glassy Si$_{0.67}$Sr$_{0.15}$Zn$_{0.14}$Hf$_{0.04}$O$_{x}$N$_{y}$ (N/(N+O) = 0.26) by ML-r²SCAN+rVV10 (remark: a learned potential made the glass) → ΔE$_{f}$ -2.4 eV per atom
glassy H$_{8}$N$_{14}$O$_{9}$Si$_{69}$ (density 2.140 g/cm³) by ML-r²SCAN+rVV10 (remark: a learned potential made the glass) → ΔE$_{f}$ -0.4 eV per atom
amorphous Sn53Ga34In13 oxide by ML-r²SCAN+rVV10 (remark: a learned potential made the glass) → ΔE$_{f}$ -1.8 eV per atom
glassy Nb$_{0.65}$Bi$_{0.35}$O$_{2.15}$ by ML-r²SCAN+rVV10 (remark: a learned potential made the glass) → ΔE$_{f}$ -2.5 eV per atom